ML-DFT-HSE06 gives a S_{As} center in AuAsO₄ [C2/c, no. 15] (remark: further charges may be stable) a charge-state transition level (+/0) referenced to the VBM of 2.4 eV.